Estimated by a model fitted to DFT

When the C_O-Sn_Al complex in theta-Al2O3 is calculated with ML-HSE06, the equilibrium binding energy at the valence band's top is -1.81 eV.
We ran ML-estimated r2SCAN on Ni(i) with charge +1 in ZrO2 (P42/nmc) (tetragonal) and found that its diffusion barrier is 1.71 eV.
When tantalum at a hafnium site next to an extra, interstitial nitrogen atom in HfZrO4 (Pc) (an ordered alloy) is calculated with ML-HSE06, the binding energy with pair and constituents neutral is 2.51 eV.
When phosphorus substituting for silicon paired with the silicon vacancy in 3C-SiC is calculated with ML-predicted HSE06, the binding energy with the Fermi level at the valence band's top is -0.03 eV.
We ran surrogate HSE06 on La on Hf's site next to interstitial Co in m-HfO2 (remark: shallow levels aren't counted) and found that its ε(0/-1) − E_V is 4.29 eV.
We ran surrogate HSE06 on the F_N-Te_N complex in wurtzite GaN (P63mc) (remark: shallow levels aren't counted) and found that its transition level above valence band (+3/+1) is 1.91 eV.
We ran ML-r2SCAN on C on the Ga site paired with a Ga vacancy with charge -2 in β-Ga2O3 and found that its kinetic barrier to long-range diffusion is 2.95 eV.
When the Mo-on-In substitution with the As_In substitutional defect as its nearest neighbour in bixbyite In2O3 is calculated with ML-predicted HSE06, the binding energy of the +4 complex is -0.92 eV.
We ran ML-predicted HSE06 on Ga on Si's site next to interstitial vanadium (V, which isn't a vacancy) in diamond cubic Si (Fd-3m) and found that its pairing energy (energy cost of separating the pair) for Fermi level in the middle of the gap is 0.97 eV.
When vacancy-assisted La on B sites (with V_B) in charge state -3 in BN (zinc-blende) is calculated with estimated r2SCAN, the activation energy for migration is 3.89 eV.
When Ta_i in the +2 charge state in garnet Y3Al5O12 is calculated with ML-estimated r2SCAN, the rate-limiting migration barrier is 1.26 eV.
We ran ML-estimated HSE06 on mobile interstitial Fe in the +1 charge state in wurtzite AlN and found that its migration enthalpy is 1.24 eV.